## LiPu₂Cl₈ [C2/m], (401) surface
ML-r2SCAN+rVV10 results
work function: 6.37 eV